Estimates, from a fitted model

ML-estimated band gap [electron-volts]:
NaYSe2: 3.23
La0.89Ce0.11Br2.25I0.75: 3.73
SnSi3O7: 4.91
PrAgCdP2: 0.92
Zn2Si0.1Ge0.9O4: 4.81
AgAl0.45Ga0.55O2: 2.72
Na4Cd6Se8N2O27: 4.23
ZrS6Se1.5P0.5: 2.04
CaAu2S4: 1.55
LiScTe2 (#225): 1.18
Ga0.66In1.34S3: 2.64
Tb2Se3: 1.77
Ge2MoSe6: 1.14
In0.06Al0.94N: 5.33
Cs4CuSb1.5Bi0.5Cl12: 1.33
PdAlBiO4: 1.56